Estimates for ideal, clean interfaces

| Compound | Method | Remark | Work of separation [J/m²] |
|---|---|---|---|
| NbSi₂(0001) [P6₂22] on top of NbAs₂(001) [C2/m] | estimated r2SCAN+rVV10 | - | 3.23 |
| Ru₂B₃(10-12) [P6₃/mmc] on top of YSi₂(001) [I4₁/amd] | estimated r2SCAN+rVV10 | - | 3.81 |
| W(110) [Pm-3n] on top of Mo₅Si₃(110) [I4/mcm] | estimated r2SCAN+rVV10 | - | 5.17 |
| Pd₂Si(0001) [P-62m] on top of GaGeTe(0001) [R-3m] | estimated r2SCAN+rVV10 | this method failed a lab check: work of separation | 0.75 |
| R-3m Pt3Te4(0001) on P63/mmc Nd(0001) | estimated r2SCAN+rVV10 | - | 2.05 |
| I-43d Y2C3(110) on Fm-3m NaCl(100) | estimated r2SCAN+rVV10 | this method failed a lab check: work of separation | 0.69 |
| Pm-3m LaZn(110) on I4/mmm Mn2Au(110) | estimated r2SCAN+rVV10 | - | 2.25 |
| Pb(111) on a N-ended Ti₃AlN(111) substrate | estimated r2SCAN+rVV10 | this method has passed no lab check, and failed one on pairs that react | 1.26 |
| P-4m2 AlGaAs2(112) [zincblende (110)] on I41/amd TiO2(112) | estimated r2SCAN+rVV10 | - | 0.61 |
| YCuS₂(100) [Pnma] on top of Ba₂CaWO₆(110) [I4/m] | estimated r2SCAN+rVV10 | - | 1.06 |
| I4/mmm NbPd3(101) on Pnma Ni2Si(100) | estimated r2SCAN+rVV10 | - | 4.84 |
| BaCu₂O₂(001) [I4₁/amd] on top of Mg₃NF₃(100) [Pm-3m] | estimated r2SCAN+rVV10 | - | 1.64 |
| TiRu(110) [Pm-3m] on top of Mo₃Si(110) [Pm-3n] | estimated r2SCAN+rVV10 | - | 4.56 |
| Nb₅Si₃(101) [I4/mcm] on top of NdZn(110) [Pm-3m] | estimated r2SCAN+rVV10 | - | 2.86 |
| F-43m InSb(110) on I41/a HfGeO4(112) | estimated r2SCAN+rVV10 | - | 0.73 |
| Pt₃Si(10-1) [C2/m] on top of Hf₂Te(001) [C2/m] | estimated r2SCAN+rVV10 | - | 2.12 |
| Sr₃GeO(100) [Pnma] on top of Tl₂PtCl₆(110) [Fm-3m] | estimated r2SCAN+rVV10 | - | 1.98 |
| Pm-3n V3Si(100) on P42/mnm ZnSb2O6(100) | estimated r2SCAN+rVV10 | this method failed a lab check: work of separation | 4.38 |
| Im-3m Li(100) on P2/c InNbO4(010) | estimated r2SCAN+rVV10 | this method failed a lab check: work of separation | 2.39 |
| Sr₂Nb₅O₉(001) [P4/mmm] on top of SrCaGe(001) [Pnma] | estimated r2SCAN+rVV10 | this method failed a lab check: work of separation | 1.53 |
| Li(110) on a Si-ended Mo₅Si₃(110) substrate | estimated r2SCAN+rVV10 | this method has passed no lab check, and failed one on pairs that react | 2.13 |
| TiB₂(0001) [P6/mmm] on top of CuRhO₂(11-20) [R-3m] | estimated r2SCAN+rVV10 | this method failed a lab check: work of separation | 5.93 |
| P63/mcm Zr5Al3C(0001) on P-3m1 PtTe2(0001) | estimated r2SCAN+rVV10 | - | 2.04 |
| Fm-3m Co2MnGe(110) on Pnnm InS(010) | estimated r2SCAN+rVV10 | this method failed a lab check: work of separation | 1.79 |